| Crystal | Symmetry | System | Method | Remark | Result |
|---|---|---|---|---|---|
| AgBiTeI2 | Cmcm | - | ML-DFT (r2SCAN) | - | effective mass of electrons 0.274 m_0 |
| Al3Pt on amorphous HfO2 with 2 O/nm² between them | - | - | ML-DFT (r2SCAN) | a learned potential made the glass | rigid work of separation 2.84 J/m² |
| WReSe4 | P-6m2, no. 187 | temperature: 300 | ML-r2SCAN+rVV10 | - | Tr(κL)/3 of the isotopically pure material at 300 K (BTE, r2SCAN functional) 39 W/m-K |
| (0001)-oriented VMnAs2 surface | P-3m1, no. 164 | - | ML-r2SCAN+D4 | - | surface formation energy 1.40 J/m² |
| B2Sn2O7 | Fd-3m | - | ML-DFT (r2SCAN) | - | modulus of rigidity 116 GPa |
| (11-3)-oriented KSr2IO6 surface | P2_1/c, no. 14 | - | ML-DFT (r2SCAN) | - | VBM depth below vacuum 5.12 eV |
| NbBiSe4 | P2_1/m, no. 11 | - | ML-r2SCAN+rVV10 | without LO-TO splitting | highest phonon wavenumber at q = 0 (without LO–TO splitting) 268 cm⁻¹ |
| La2BiFeO6 | R-3 | - | ML-DFT (r2SCAN) | - | ΔHf -2.59 eV per atom |
| GeTa6Se8 | R-3, no. 148 | - | ML-DFT (r2SCAN) | - | bulk modulus K 82 GPa |
| Mn6Rh5Al | Cmmm, no. 65 | - | ML-DFT (r2SCAN) | without LO-TO splitting | highest phonon wavenumber at q = 0 (without LO–TO splitting) 308 cm⁻¹ |
| BeSc2S4 | Fd-3m, no. 227 | neutral v_Be center, Be-rich | ML-r2SCAN+rVV10 | - | E_f 3.98 eV |
| In0.4375Ga0.5625As0.0625P0.9375–AlGaP (Al fraction 0.8125) heterointerface grown on GaAs(001) | - | - | ML-HSE06 + spin-orbit coupling | this method failed a lab check | Ev(In0.4375Ga0.5625As0.0625P0.9375) - Ev(Al0.8125Ga0.1875P) 0.35 eV |
| strontium metaantimonate (SrSb2O6) | P-31m, no. 162 | (0001)-oriented surface, from the bulk band edges | ML-DFT (r2SCAN) | - | VBM depth below vacuum 5.23 eV |
| (111)-oriented Lu2AgGa surface | Fm-3m, no. 225 | - | ML-DFT (r2SCAN) | - | surface formation energy 1.33 J/m² |
| GaAsP (P fraction 0.625)–GaAsP (P fraction 0.375) heterointerface grown on GaSb(001) | - | - | ML-HSE06 + spin-orbit coupling | this method failed a lab check | Ev(GaAs0.375P0.625) - Ev(GaAs0.625P0.375) -0.04 eV |
| RbCdGeP2 | P-1 | - | ML-hybrid DFT (HSE06) | - | estimated electronic band gap 1.70 eV |